# Machine-learning estimates for real and hypothetical materials (not simulated directly)

When amorphous Mg62B26Y12 oxide is calculated with ML-r²SCAN+rVV10 (remark: a learned potential made the glass), the mass per unit volume is 3.2 g/cm^3.

We ran ML-r²SCAN+rVV10 on non-crystalline Ga15Sb62Te23 (remark: a learned potential made the glass) and found that its mass per unit volume is 6.0 g/cm^3.